Machine-learning estimates, not calculations

Pm-3m VRh3(110) on Fm-3m TaC(100) by surrogate r²SCAN+rVV10 => ideal work of separation (W_sep) 3.35 J m⁻²
cubic TaIr3(110) on hexagonal manganese arsenide (10-10) by surrogate r²SCAN+rVV10 => ideal work of separation (W_sep) 3.75 J m⁻²
I4/mcm Ta2Ni(110) on Im-3m V(110) by surrogate r²SCAN+rVV10 => ideal work of separation (W_sep) 5.18 J m⁻²
tetragonal pentamolybdenum trisilicide (100) on hexagonal beryllium(10-10) by surrogate r²SCAN+rVV10 => ideal work of separation (W_sep) 4.05 J m⁻²
orthorhombic germanium monosulfide (100) on monoclinic calcium titanium silicate (100) by surrogate r²SCAN+rVV10 => ideal work of separation (W_sep) 0.47 J m⁻²
P63/mmc Ta2GaC(0001) on P-3m1 CaMg2Bi2(10-11) by surrogate r²SCAN+rVV10 (remark: this method failed a lab check: work of separation) => ideal work of separation (W_sep) 1.76 J m⁻²
rhombohedral TlErS2(0001) on tetragonal zirconium silicate (100) by surrogate r²SCAN+rVV10 => ideal work of separation (W_sep) 0.24 J m⁻²
cubic hafnium oxide (110) on tetragonal hafnium germanate (103) by surrogate r²SCAN+rVV10 => ideal work of separation (W_sep) 2.17 J m⁻²
Pnma TiB(001) on Pnma Cr3C2(001) by surrogate r²SCAN+rVV10 => ideal work of separation (W_sep) 5.01 J m⁻²
Im-3m W(110) on Pm-3m NdCd(100) by surrogate r²SCAN+rVV10 => ideal work of separation (W_sep) 3.27 J m⁻²
cubic YPd3(110) on cubic cuprous oxide (110) by surrogate r²SCAN+rVV10 (remark: this method failed a lab check: work of separation) => ideal work of separation (W_sep) 2.92 J m⁻²
cubic LuMg(110) on cubic yttrium dodecaboride (111) by surrogate r²SCAN+rVV10 => ideal work of separation (W_sep) 4.96 J m⁻²
Fd-3m Bi2Ru2O7(111) on Fm-3m HfO2(111) by surrogate r²SCAN+rVV10 (remark: this method failed a lab check: work of separation) => ideal work of separation (W_sep) 2.1 J m⁻²
tetragonal dimolybdenum boride (101) on tetragonal indium(101) by surrogate r²SCAN+rVV10 => ideal work of separation (W_sep) 2.81 J m⁻²
hexagonal Zr3Al3C5(0001) on cubic zinc telluride (111)A by surrogate r²SCAN+rVV10 (remark: this method failed a lab check: work of separation) => ideal work of separation (W_sep) 1.11 J m⁻²
antimony(0001)/ζ-Fe2N-type divanadium carbide (111) by surrogate r²SCAN+rVV10 (remark: this method has passed no lab check, and failed one on pairs that react) => separation work 1.9 J m⁻²
Im-3m Li(110) on 4H SiC(10-10) by surrogate r²SCAN+rVV10 (remark: this method failed a lab check: work of separation) => ideal work of separation (W_sep) 2.72 J m⁻²
Fm-3m VN(100) on Fm-3m LaS(100) by surrogate r²SCAN+rVV10 => ideal work of separation (W_sep) 1.43 J m⁻²
hexagonal tungsten carbide (10-10) on cubic cesium lead bromide (100) by surrogate r²SCAN+rVV10 (remark: this method failed a lab check: work of separation) => ideal work of separation (W_sep) 0.58 J m⁻²
I4/mcm W5Si3(100) on P63/mmc Zr2InN(10-10) by surrogate r²SCAN+rVV10 => ideal work of separation (W_sep) 1.79 J m⁻²
cubic rhodium(111) on tetragonal diplatinum silicide (112) by surrogate r²SCAN+rVV10 => ideal work of separation (W_sep) 3.78 J m⁻²
hexagonal cadmium sulfide (10-10) on hexagonal lead iodide (0001) [4H polytype] by surrogate r²SCAN+rVV10 => ideal work of separation (W_sep) 0.21 J m⁻²
orthorhombic thallium iodide (010) on tetragonal magnesium antimonate (101) by surrogate r²SCAN+rVV10 => ideal work of separation (W_sep) 0.51 J m⁻²
cubic NdCd(100) on cubic ytterbium(100) by surrogate r²SCAN+rVV10 => ideal work of separation (W_sep) 1.98 J m⁻²